Calculated results with some random noise added

approximate HSE06 gives C on O's site next to Zr on Al's site in alpha-Al2O3 (space group R-3c) (remark: C_O–Zr_Al(+5) may not be converged; the host may rearrange around C_O–Zr_Al(+5); C_O(+4) may not be converged) a binding energy E_b for (C_{O}-Zr_{Al})⁺⁵ formed from C_{O}⁺⁴ + Zr_{Al}⁺¹ (> 0 is attractive) of -1.64 eV.
approximate HSE06 predicts that the N_{As}–Hᵢ center in zinc blende gallium monoarsenide has a binding energy E_b for (N_{As}-Hᵢ)⁰ formed from N_{As}⁰ + Hᵢ⁺¹ + e⁻ (> 0 is attractive) of 1.92 eV.
approximate HSE06 predicts that the F_{O}–Hᵢ center in wurtzite beryllium monoxide (space group P6₃mc) has a (0/−2) defect level above the top of the valence band of 9.05 eV.
approximate HSE06 gives the F_{O}–N_{O} center in ferroelectric orthorhombic hafnium(IV) oxide a binding energy E_b for Fermi level in the middle of the gap (> 0 is attractive) of 0.12 eV.
approximate HSE06 predicts that the Al_{Hf}–Vac_{O} center in monoclinic ordered Hf₀.₅Zr₀.₅O₂ (space group Pc) (compositionally ordered alloy) has a (−1/−3) defect level above the top of the valence band of 5.75 eV.
approximate HSE06 gives the N_{O}–W_{In} center in c-diindium trioxide a binding energy E_b for neutral pair from neutral constituents (> 0 is attractive) of 2.86 eV.
approximate HSE06 gives the As_{N}–S_{N} center in wurtzite gallium mononitride (space group P6₃mc) a binding energy E_b for neutral pair from neutral constituents (> 0 is attractive) of 0.15 eV.
approximate HSE06 gives a vacancy of B next to a vacancy of N in BN (space group F-43m) (remark: v_N can rearrange into a lower defect) a binding energy E_b for (Vac_{B}-Vac_{N})⁻¹ formed from Vac_{B}⁻² + Vac_{N}⁺¹ (> 0 is attractive) of 3.08 eV.
approximate HSE06 predicts that Y on La's site next to Y on La's site in hexagonal La2O3 (space group P-3m1) (remark: a level of Y_La(-1) may be missing) has a binding energy E_b for (Y_{La}-Y_{La})⁻¹ formed from Y_{La}⁻¹ + Y_{La}⁰ (> 0 is attractive) of 0.17 eV.
approximate HSE06 predicts that the C_{N}–S_{N} center in wurtzite aluminium nitride has a binding energy E_b for (C_{N}-S_{N})⁰ formed from C_{N}⁻¹ + S_{N}⁺¹ (> 0 is attractive) of 0.42 eV.
approximate HSE06 gives the Si_{Ga}–Oᵢ center in monoclinic InGaZnO₄ (indium gallium zinc oxide) (space group P2/m) (compositionally ordered alloy) a binding energy E_b for Fermi level in the middle of the gap (> 0 is attractive) of 0.17 eV.
approximate r²SCAN predicts that Cu migration by the vacancy mechanism in CoSi2 (space group Fm-3m) (fluorite-type, on Co's site, paired with a vacancy of Co) has a 3D migration energy barrier E_m of 2.49 eV.
approximate r²SCAN predicts that Zr hopping between interstitial positions in 4H-carborundum (space group P6₃mc) (net charge 0, unpaired electrons: 2) (remark: If the spin changes on the way, to 0 unpaired electrons, the barrier in r2SCAN could be as low as 1.45 eV; If the spin changes on the way, to 0 unpaired electrons, the barrier in HSE06 could be as low as 1.50 eV) has a migration barrier within the (0 0 1) plane of 1.68 eV.
approximate HSE06 gives the Zn_{Ga}–Vac_{Ga} center in zinc blende gallium monophosphide (remark: Zn_Ga–v_Ga(-1) can rearrange into a lower defect; the host may rearrange around Zn_Ga–v_Ga(-1); the host may rearrange around Zn_Ga–v_Ga(-2); Zn_Ga–v_Ga can rearrange into a lower defect) a (−1/−2) defect level above the top of the valence band of 1.07 eV.
approximate HSE06 predicts that Al on Si's site next to B on Si's site in diamond cubic Si (space group Fd-3m) (remark: Al_Si–B_Si(0) may not be converged) has a binding energy E_b for neutral pair from neutral constituents (> 0 is attractive) of 0.46 eV.
approximate HSE06 gives the Ag_{Zn}–Cl_{O} center in wurtzite zinc monoxide a binding energy E_b for neutral pair from neutral constituents (> 0 is attractive) of 2.21 eV.
approximate r²SCAN gives S migration by the interstitial mechanism in SnO (space group P4/nmm) (tetragonal, charge 0) a migration barrier within the (0 0 1) plane of 0.87 eV.
approximate HSE06 gives the Ga_{Sn}–Zn_{Sn} center in rutile tin(IV) oxide (space group P4₂/mnm) a binding energy E_b for (Ga_{Sn}-Zn_{Sn})⁻² formed from Ga_{Sn}⁻¹ + Zn_{Sn}⁻¹ (> 0 is attractive) of 0.04 eV.
approximate HSE06 predicts that Al on C's site next to a vacancy of C in C (space group Fd-3m) has a binding energy E_b for Fermi level in the middle of the gap (> 0 is attractive) of 6.45 eV.
approximate HSE06 predicts that the Al_{Si}–Vac_{O} center in zircon-type ZrSiO₄ has a (+2/+1) defect level below the bottom of the conduction band of 5.69 eV.
approximate HSE06 predicts that the Zr_{Sc}–Vac_{Sc} center in cubic scandium sesquioxide has a binding energy E_b for (Zr_{Sc}-Vac_{Sc})⁻² formed from Zr_{Sc}⁺¹ + Vac_{Sc}⁻³ (> 0 is attractive) of 0.92 eV.
approximate HSE06 gives W hopping between interstitial positions in monoclinic zirconium(IV) oxide (space group P2₁/c) (net charge +6) (remark: r2SCAN's barrier changed by -0.81 eV from the smaller supercell to the larger, so it may not be converged in the cell's size; The r2SCAN search in 96 sites also met a path whose top is at only about 2.0 eV) a migration energy barrier along the [1 0 1] direction of 2.39 eV.
approximate HSE06 gives the Ge_{Ga}–Sn_{Ga} center in monoclinic gallium sesquioxide a binding energy E_b for neutral pair from neutral constituents (> 0 is attractive) of -0.68 eV.
approximate HSE06 gives As hopping between interstitial positions in β-trisilicon tetranitride (space group P6₃/m) (singly positive) a migration energy barrier along the [0 0 1] direction of 0.49 eV.
approximate HSE06 predicts that the B_{Si}–B_{Si} center in orthorhombic Si₂N₂O (disilicon dinitride oxide) (space group Cmc2₁) has a binding energy E_b for Fermi level in the middle of the gap (> 0 is attractive) of -0.75 eV.
approximate HSE06 gives the Ga_{Si}–N_{O} center in low quartz (silicon(IV) oxide) a (0/−1) defect level above the top of the valence band of 3.22 eV.
approximate HSE06 gives Ga on Mg's site next to a vacancy of O in MgO (space group Fm-3m) a binding energy E_b for (Ga_{Mg}-Vac_{O})⁺¹ formed from Ga_{Mg}⁺¹ + Vac_{O}⁰ (> 0 is attractive) of 0.93 eV.
approximate HSE06 predicts that the Na_{Ca}–Vac_{Ca} center in fluorite calcium difluoride has a binding energy E_b for (Na_{Ca}-Vac_{Ca})⁻² formed from Na_{Ca}⁻¹ + Vac_{Ca}⁻¹ (> 0 is attractive) of -0.53 eV.
approximate HSE06 predicts that Ge on Y's site next to interstitial O in cubic Y2O3 (space group Ia-3) has a binding energy E_b for neutral pair from neutral constituents (> 0 is attractive) of 2.74 eV.
approximate HSE06 predicts that P on Si's site next to Si on Hf's site in HfSiO4 (space group I41/amd) has a (0/−1) defect level above the top of the valence band of 5.1 eV.
approximate r²SCAN predicts that migration of the Se_{As}–Vac_{As} pair in zinc blende boron monoarsenide (space group F4̄3m) (net charge 0) (remark: In r2SCAN the search met a form with two or more host atoms on other elements' sites, 4.9 eV under the path's top; The r2SCAN search in 64 sites also met a path whose top is at only about 6.1 eV; The program warned of unstable_filling at the lowest form or on the highest hop, so an electronic state may not be the lowest; At the highest saddle the closed shell isn't the lowest electronic state) has a 3D migration energy barrier E_m of 6.65 eV.
approximate HSE06 gives the Ca_{La}–Sr_{La} center in rhombohedral lanthanum aluminium oxide a binding energy E_b for (Ca_{La}-Sr_{La})⁺¹ formed from Ca_{La}⁺¹ + Sr_{La}⁰ (> 0 is attractive) of 0.41 eV.